Surrogate-model predictions

When the nickel antimonide (10$\bar{1}$1) [P6$_3$/mmc]/YGa$_2$ (0001) [P6/mmm] interface is calculated with ML-r2SCAN+rVV10, the work of separation is 2.97 J/m2.
When the tungsten diphosphide (010) [Cmc2$_1$]/rhodium (100) [Fm$\bar{3}$m] interface is calculated with ML-r2SCAN+rVV10, the work of separation is 4.19 J/m2.
We ran ML-r2SCAN+rVV10 on P4/mcc NbTe4(110) on Pm-3m TmMg(100) and found that its work of separation is 2.61 J/m2.
When the PdGa (110) [P2$_1$3]/tantalum triselenide (001) [P2$_1$/m] interface is calculated with ML-r2SCAN+rVV10, the work of separation is 1.2 J/m2.
We ran ML-r2SCAN+rVV10 on I4/mmm MoSi2(101) on C2/m Ni3Sn4(100) and found that its work of separation is 2.91 J/m2.
We ran ML-r2SCAN+rVV10 on Pm-3m PrB6(111) on P-4m2 AlInP2(100) [zincblende (110)] (remark: this method failed a lab check: work of separation) and found that its work of separation is 0.99 J/m2.
We ran ML-r2SCAN+rVV10 on the ThRh$_3$ (100) [Pm$\bar{3}$m]/strontium stannate (101) [Pnma] interface (remark: this method failed a lab check: work of separation) and found that its work of separation is 3.51 J/m2.
When the neodymium monotelluride (100) [Fm$\bar{3}$m]/calcium hydride bromide (001) [P4/nmm] interface is calculated with ML-r2SCAN+rVV10 (remark: this method failed a lab check: work of separation), the work of separation is 0.22 J/m2.
We ran ML-r2SCAN+rVV10 on the MgAu (100) [Pm$\bar{3}$m]/cesium hexachlorostannate (100) [Fm$\bar{3}$m] interface (remark: this method failed a lab check: work of separation) and found that its work of separation is 0.31 J/m2.
When the zinc rhodium oxide (110) [Fd$\bar{3}$m]/boron nitride (0001) [P6$_3$/mmc] interface is calculated with ML-r2SCAN+rVV10, the work of separation is 0.75 J/m2.
When the tungsten (110) [Im$\bar{3}$m]/thallium antimony telluride (10$\bar{1}$4) [R$\bar{3}$m] interface is calculated with ML-r2SCAN+rVV10 (remark: this method failed a lab check: work of separation), the work of separation is 2.36 J/m2.
When the nickel (100) [Fm$\bar{3}$m]/Nb$_3$Se$_4$ (10$\bar{1}$0) [P6$_3$/m] interface is calculated with ML-r2SCAN+rVV10, the work of separation is 2.13 J/m2.
When the TmAu (110) [Pm$\bar{3}$m]/indium niobate (010) [P2/c] interface is calculated with ML-r2SCAN+rVV10 (remark: this method failed a lab check: work of separation), the work of separation is 2.39 J/m2.
We ran ML-r2SCAN+rVV10 on R-3m RbTbS2(0001) on R-3 CrI3(0001) and found that its work of separation is 0.26 J/m2.
When the Bi$_2$TeO$_6$ (110) [Cmce]/barium oxide (100) [Fm$\bar{3}$m] interface is calculated with ML-r2SCAN+rVV10, the work of separation is 1.04 J/m2.
When the protactinium (101) [I4/mmm]/niobium arsenide (001) [I4$_1$md] interface is calculated with ML-r2SCAN+rVV10, the work of separation is 4.63 J/m2.